Estimated by a model fitted to DFT

* P6222 TaGe2(0001) on P4/mbm Mo3B2(110): surrogate r²SCAN+rVV10 work of separation 4.21 J/m²
* Pm-3m ScAl3(110) on R-3m RbPrSe2(10-11): surrogate r²SCAN+rVV10 (remark: this method failed a lab check: work of separation) work of separation 0.68 J/m²
* P-4m2 InGaAs2(001) [zincblende (100)] on F-43m GaAs(100): surrogate r²SCAN+rVV10 work of separation 1.96 J/m²
* MgAg(100)/PtTe(0001) stack: surrogate r²SCAN+rVV10 work of separation 1.21 J/m²
* Pm-3m NiAl(111) on P6/mmm ThIr5(0001): surrogate r²SCAN+rVV10 work of separation 5 J/m²
* HfRu(110)/YScO₃(001) stack: surrogate r²SCAN+rVV10 (remark: this method failed a lab check: work of separation) work of separation 2.65 J/m²
* FeCo(110)/ScAlN₂(010) [wurtzite (10-10)] stack: surrogate r²SCAN+rVV10 (remark: this method failed a lab check: work of separation) work of separation 2.06 J/m²
* Au(100)/SiO₂(101) [I4̄2d] stack: surrogate r²SCAN+rVV10 (remark: this method failed a lab check: work of separation) work of separation 1.73 J/m²
* NbRh₃(110)/SnO₂(110) stack: surrogate r²SCAN+rVV10 (remark: this method failed a lab check: work of separation) work of separation 2.1 J/m²
* RbLaO₂(101̄4)/WSe₂(0001) stack: surrogate r²SCAN+rVV10 work of separation 0.47 J/m²
* 4H SiC(101̄0)/YVO₄(110) stack: surrogate r²SCAN+rVV10 work of separation 2.22 J/m²
* WSi₂(110)/NbSe₂(0001) stack: surrogate r²SCAN+rVV10 work of separation 1.31 J/m²
* Co₂FeAl(110)/MgAu(110) stack: surrogate r²SCAN+rVV10 work of separation 2.87 J/m²
* Fe₃Si(111)/TmTl(111) stack: surrogate r²SCAN+rVV10 work of separation 2.82 J/m²
* Zn(0001) coating on CaMoO₄(112) (scheelite type): surrogate r²SCAN+rVV10 (remark: this method failed a lab check: a work of adhesion's change between two substrates) work of separation 0.39 J/m²
* Ti₂N(111)/ZrTe(101̄0) stack: surrogate r²SCAN+rVV10 work of separation 1.75 J/m²
* HoTl(100)/RbTbSe₂(101̄4) stack: surrogate r²SCAN+rVV10 (remark: this method failed a lab check: work of separation) work of separation 1.2 J/m²
* ZnPdF₆(0001)/AlF₃(0001) stack: surrogate r²SCAN+rVV10 work of separation 0.48 J/m²
* Fm-3m Rh(111) on Im-3m Ta(100): surrogate r²SCAN+rVV10 work of separation 5.63 J/m²
* ZrSe₃(001)/KrF₂(101) stack: surrogate r²SCAN+rVV10 work of separation 0.22 J/m²
* NbAs₂(201̄)/CaO(100) stack: surrogate r²SCAN+rVV10 (remark: this method failed a lab check: work of separation) work of separation 0.67 J/m²
* NbFeSb(110)/ZnFe₂O₄(100) stack: surrogate r²SCAN+rVV10 work of separation 2.56 J/m²
* P-6m2 MoC(10-10) on P63/m Nb3S4(10-10): surrogate r²SCAN+rVV10 work of separation 2.21 J/m²
* CoSi₂(111)/Er(0001) stack: surrogate r²SCAN+rVV10 work of separation 4.19 J/m²